Surrogate-model predictions

a palladium (111)/palladium monogermanide (011) junction was studied in estimated r2SCAN+rVV10, where its work of separation (WoS) equals 3.23 J m-2.
a sodium bifluoride (11-20)/t-ZrO2 (100) junction was studied in estimated r2SCAN+rVV10, where its work of separation (WoS) equals 1.18 J m-2.
an iron (111)/Mo3Te4 (01-12) junction was studied in estimated r2SCAN+rVV10, where its work of separation (WoS) equals 1.9 J m-2.
a V3B2 (100)/NbIr (101) junction was studied in estimated r2SCAN+rVV10, where its work of separation (WoS) equals 4.87 J m-2.
P4/mbm YB4(110) on P6222 NbSi2(0001) was studied in estimated r2SCAN+rVV10, where its work of separation (WoS) equals 3.32 J m-2.
Within estimated r2SCAN+rVV10, a platinum ditelluride (0001)/SrSn2As2 (0001) junction is found to have a work of separation (WoS) of 0.62 J m-2.
I41/amd YPO4(110) on Pmn21 Cu2ZnSiS4(110) was studied in estimated r2SCAN+rVV10, where its work of separation (WoS) equals 0.7 J m-2.
Within estimated r2SCAN+rVV10, a niobium-tin (111)/MgAl2Se4 (0001) junction (remark: this method failed a lab check: work of separation) is found to have a work of separation (WoS) of 0.73 J m-2.
an yttrium monosilicide (111)/SrMg2N2 (10-11) junction was studied in estimated r2SCAN+rVV10 (remark: this method failed a lab check: work of separation), where its work of separation (WoS) equals 0.98 J m-2.
Within estimated r2SCAN+rVV10, a gallium(II) sulfide (0001)/hexagonal gallium nitride (0001)A junction is found to have a work of separation (WoS) of 0.76 J m-2.
a praseodymium oxyiodide (001)/copper antimony disulfide (001) junction was studied in estimated r2SCAN+rVV10, where its work of separation (WoS) equals 0.21 J m-2.
Within estimated r2SCAN+rVV10, a dinickel boride (211)/copper germanide (001) junction is found to have a work of separation (WoS) of 3.07 J m-2.
Within estimated r2SCAN+rVV10, titanium (0001) in contact with TiAl-terminated Ti3AlC (111) (remark: this method has passed no lab check, and failed one on pairs that react) is found to have an interfacial cleavage energy of 4.26 J m-2.
Within estimated r2SCAN+rVV10, an indium monotelluride (100)/bismuth trifluoride (010) junction (remark: this method failed a lab check: work of separation) is found to have a work of separation (WoS) of 0.41 J m-2.
Within estimated r2SCAN+rVV10, a HfRu (110)/iridium (110) junction is found to have a work of separation (WoS) of 5.68 J m-2.
an iron (100)/potassium hydride (100) junction was studied in estimated r2SCAN+rVV10 (remark: this method failed a lab check: work of separation), where its work of separation (WoS) equals 0.66 J m-2.
Within estimated r2SCAN+rVV10, a ditantalum silicide (211)/CuAl (10-1) junction is found to have a work of separation (WoS) of 3.56 J m-2.
Within estimated r2SCAN+rVV10, Cmcm YGe3(010) on Fddd Sc2Te3(001) (remark: this method failed a lab check: work of separation) is found to have a work of separation (WoS) of 1.15 J m-2.
Within estimated r2SCAN+rVV10, a platinum (111)/erbium (10-10) junction is found to have a work of separation (WoS) of 5.27 J m-2.
Within estimated r2SCAN+rVV10, I4/m Nb5Se4(110) on P41212 Ti5Si4(001) is found to have a work of separation (WoS) of 2.5 J m-2.
Within estimated r2SCAN+rVV10, a NbIr3 (110)/ErMg (110) junction is found to have a work of separation (WoS) of 4.9 J m-2.
a zinc silicon arsenide (100)/hexagonal gallium nitride (11-20) junction was studied in estimated r2SCAN+rVV10, where its work of separation (WoS) equals 0.97 J m-2.
Within estimated r2SCAN+rVV10, a SrMg (110)/germanium (110) junction (remark: this method failed a lab check: work of separation) is found to have a work of separation (WoS) of 2.29 J m-2.
a palladium (100)/tantalum disilicide (0001) junction was studied in estimated r2SCAN+rVV10, where its work of separation (WoS) equals 4.66 J m-2.